Neural-network predictions for real and hypothetical materials:

La₂CoRuO₆ (P-1, no. 2) | ML-r2SCAN+U | mass per unit volume 7.10 g cm⁻³
Rb₂Cr₃O₈(TeO₃)₂ (Pc, no. 7) | ML-r2SCAN+rVV10 | mass per unit volume 4.04 g cm⁻³
Ca2ZrNi6In9 (P6/mmm) | ML-DFT-r2SCAN | mass per unit volume 7.56 g cm⁻³
Tl₂ScPuSe₄ (P2/m, no. 10) | ML-r2SCAN+rVV10 | mass per unit volume 7.57 g cm⁻³
Pt₂SrZrO₆ (P-3m1, no. 164) | ML-r2SCAN+rVV10 | mass per unit volume 8.22 g cm⁻³
Ta₂₈Ag₁₂Si₂C₂₁ (P1, no. 1) | ML-DFT-r2SCAN | mass per unit volume 13.0 g cm⁻³
Fe4Mo3O14 (I-42m) | ML-DFT-r2SCAN | mass per unit volume 4.79 g cm⁻³
Ag2SrSiTe3S (Cm) | ML-DFT-HSE06 | mass per unit volume 5.28 g cm⁻³
LaTi₂CdSb (P4/nmm, no. 129) | ML-DFT-r2SCAN | mass per unit volume 6.54 g cm⁻³
Hf₄AlSn (I422, no. 97) | ML-DFT-r2SCAN | mass per unit volume 11.3 g cm⁻³
Ba₂BiV₂Se₇(PSe₄) (P2₁/c, no. 14) | ML-DFT-r2SCAN | mass per unit volume 5.16 g cm⁻³
IrVTe4 (Cm) | ML-r2SCAN+rVV10 | mass per unit volume 8.19 g cm⁻³